Machine-learning estimates, not calculations

Within ML-r²SCAN+rVV10, Sb(0001) with a HfN(100) overlayer is found to have an interfacial work of separation of 1.07 J/m2. an Au(111) coating on IrSi(011) (MnP type) was studied in ML-r²SCAN+rVV10 (remark: this method has passed no lab check, and failed one on pairs that react), where its interfacial work of separation equals 2.36 J/m2. Within ML-r²SCAN+rVV10, Zn(0001) on SrF2(110) (fluorite structure) (remark: this method failed a lab check: a work of adhesion's change between two substrates) is found to have an interfacial work of separation of 0.37 J/m2. K2Te(111) with a Co2AlSi2(0001) overlayer was studied in ML-r²SCAN+rVV10 (remark: this method failed a lab check: work of separation), where its interfacial work of separation equals 0.46 J/m2. Within ML-r²SCAN+rVV10, NbC(100) with a ScS(100) overlayer is found to have an interfacial work of separation of 1.27 J/m2. Ni3Sn4(20-1) with a Tb(0001) overlayer was studied in ML-r²SCAN+rVV10, where its interfacial work of separation equals 3.13 J/m2. CuAlTe2(001) with a Pd(100) overlayer was studied in ML-r²SCAN+rVV10 (remark: this method failed a lab check: work of separation), where its interfacial work of separation equals 2.62 J/m2. NaTmS2(10-14) with a Hf3Si2(100) overlayer was studied in ML-r²SCAN+rVV10 (remark: this method failed a lab check: work of separation), where its interfacial work of separation equals 1.67 J/m2.